ML estimates.

ML-DFT-r2SCAN run on amorphous SiO₂/HfO₂ stack with a layer of yttrium oxide at a cation areal density of 3.6×10¹⁴ cm⁻² (remark: a learned potential made the glass; this method failed a lab check; the HfO2 is largely crystalline) finished: threshold shift = -0.39 V
ML-DFT-r2SCAN run on a-SiO₂/(P,La)O_x/a-HfO₂ (interlayer with P:La = 50:50 and 3.6×10¹⁴ cations cm⁻²) (remark: a learned potential made the glass; this method failed a lab check; the HfO2 is largely crystalline) finished: threshold shift = -0.49 V
ML-DFT-r2SCAN run on a-SiO₂/(Nd,Sc)O_x/a-HfO₂ (Nd:Sc = 50:50 in the interlayer) (remark: a learned potential made the glass; this method failed a lab check; the HfO2 is largely crystalline) finished: threshold shift = -0.38 V
ML-DFT-r2SCAN run on a-SiO₂/(Pm,Ta)O_x/a-HfO₂ (Pm:Ta = 75:25 in the interlayer) (remark: a learned potential made the glass; this method failed a lab check; the HfO2 is largely crystalline) finished: threshold shift = -0.40 V